Neural-network predictions for known or invented materials (not calculations):

With ML-r2SCAN+rVV10, we obtain for Cu2RhRbCl4 (I222) a hole effective mass of 2.08 mₑ.
Calculations on CrLa2Na2S3O16 (Pca21) with ML-r2SCAN meta-GGA yield a hole effective mass of 21.1 mₑ.
With ML-r2SCAN+rVV10, we obtain for Li3Rb5KBSb4 (Cm) a hole effective mass of 1.57 mₑ.
Calculations on AgCa2O3 (Aem2) with ML-r2SCAN meta-GGA yield a hole effective mass of 0.75 mₑ.
With ML-r2SCAN meta-GGA, we obtain for BaTeO2(SO4) (P1) a hole effective mass of 4.5 mₑ.
Calculations on Zn3BaS4 (P2) with ML-r2SCAN meta-GGA yield a hole effective mass of 1.02 mₑ.
Calculations on Cr2Ra3S6 (R-3c) with ML-r2SCAN meta-GGA yield a hole effective mass of 2.27 mₑ.
With ML-HSE06 with spin-orbit coupling where it matters, averaged at 300 K, over all directions, we obtain for Zn2Mg4Te3S4 (I-42m) a direction-averaged hole mass from HSE06 of 0.76 mₑ.